Machine-learning estimates, not calculations

compound & symmetry & system & method & result \\
\hline
wurtzite GaN & P6$_{3}$mc & interstitial vanadium next to a substitutional arsenic impurity at the gallium site & estimated HSE06 & binding energy (positive if they attract) (As_Ga(0) + vanadium_i(0) → As_Ga–vanadium_i(0)) 1.41 eV \\
HfO2 & Pca21 & Ba substituting for Hf and the W_Hf substitutional defect side by side & ML-predicted HSE06 & binding energy (positive if they attract) (Ba_Hf(-2) + W_Hf(-4) → Ba_Hf–W_Hf(-6)) -0.74 eV \\